Estimates, from a fitted model

# ML-estimated formation enthalpy [eV atom⁻¹]; ML-estimated Debye temperature [K]; ML-estimated room-temperature thermal conductivity [W m⁻¹ K⁻¹]; ML-estimated highest phonon frequency ω_max [THz]; ML-estimated volume per atom [Å³]
S$_{3}$Tl$_{2}$ | -0.24 142 0.74 11.6 25.8
P2$_{1}$/c As$_{2}$Mg | -0.42 271 4.1 9.46 24.1
NdFe2Cl7 | -1.7 208 1.0 9.64 23.9
P$_{7}$S$_{8}$ | -0.22 204 3.4 16.8 23.9
CsGeCl5 | -1.5 138 0.64 11.8 31.9
CSi$_{2}$ | -0.13 930 110 24.0 12.48
BrNi$_{2}$Si | -0.54 257 22 13.0 15.86
SrZn$_{0.4}$Cu$_{0.6}$O$_{2.012}$ | -2.1 416 2.6 18.1 13.78
AgBr$_{4}$In | -0.9 118 0.47 6.72 31.5
ZnKH3 | -0.24 314 2.8 46.8 15.17
Ag$_{3}$Al$_{3}$O$_{9}$Pr$_{2}$ | -2.6 416 2.6 22.0 12.32
P$_{3}$Y | -0.9 385 3.8 13.6 19.45
P$_{4}$Y | -0.74 409 4.8 14.7 20.0
Cmcm Al$_{2}$MgNi | -0.38 462 55 11.5 15.60
Dy$_{6}$Zn$_{23}$ | -0.37 306 26 6.82 18.00
Ca$_{13}$La | -0.04 220 54 5.29 43.7
Cs$_{6}$F$_{21}$Na$_{3}$Rh$_{4}$ | -2.6 253 1.0 17.0 17.09
H$_{8}$N$_{2}$O$_{13}$S$_{4}$ | -1.1 303 1.3 83.1 10.44
NbAl0.36Cu1.64 | -0.16 369 20 11.0 14.16
CeCr$_{4}$IO$_{9}$Sr$_{2}$ | -2.7 421 2.8 21.3 13.59
L12 AuFe$_{3}$ | 0.09 273 24 7.70 13.74
NaSb(CrO4)2 | -1.8 325 3.1 28.4 14.43
OSb$_{2}$Sr$_{2}$Zn$_{2}$ | -1.3 245 1.4 10.9 23.8
TlY$_{2}$ | -0.46 213 5.4 4.50 27.8